Compound, Space group, Theory, Result
rhombohedral Ca1 H2 Nb2 O2 S6 Sc2, "R3, rhombohedral", ML-r2SCAN, r2SCAN high-frequency relative permittivity 7.75
monoclinic Br2 Hg1 O2 Pb2, "C2/m, monoclinic", ML-r2SCAN and r2SCAN+rVV10, ion-clamped dielectric constant 5.39
tetragonal Cd1 Se2 Zn1, "I4̄2d, tetragonal", ML-r2SCAN and r2SCAN+rVV10, ion-clamped dielectric constant 6.51
K3ScU2O9, P-3m1, ML-r2SCAN, ion-clamped dielectric constant 4.43
PbGeTeO6, P312, ML-r2SCAN, ion-clamped dielectric constant 4.14
tetragonal Ge1 O4 Ta1, "I4₁md, tetragonal", ML-HSE06, ion-clamped dielectric constant 5.02
monoclinic In1 N3 Sr3, "C2, monoclinic", ML-r2SCAN, r2SCAN high-frequency relative permittivity 6.62
triclinic K₂Al(SeO₄)₂·2H₂O, "P1̄, triclinic", ML-r2SCAN+U and HSE06, ion-clamped dielectric constant 2.47
hexagonal CaPo (calcium polonide), "P6₃/mmc, hexagonal", ML-r2SCAN, ion-clamped dielectric constant 6.63
rhombohedral B6 O18 Sn1 Sr7, "R3̄, rhombohedral", ML-HSE06, ion-clamped dielectric constant 2.85
triclinic Bi3 Ce4 Cu2 Gd1 S13, "P1, triclinic", ML-HSE06, ion-clamped dielectric constant 8.3
orthorhombic B1 Ba1 Ga1 O4, "Pccn, orthorhombic", ML-r2SCAN, r2SCAN high-frequency relative permittivity 2.88
monoclinic O28 Sc8 Si7 Tc1, "Cm, monoclinic", ML-r2SCAN, ion-clamped dielectric constant 3.64
triclinic Cu₃F₈·2H₂O, "P1̄, triclinic", ML-r2SCAN+U and HSE06, ion-clamped dielectric constant 2.45
monoclinic Ga3 Lu1 O6, "C2/c, monoclinic", ML-r2SCAN, r2SCAN high-frequency relative permittivity 3.77
orthorhombic C1 O4 Te1, "Pna2₁, orthorhombic", ML-r2SCANh, ion-clamped dielectric constant 3.74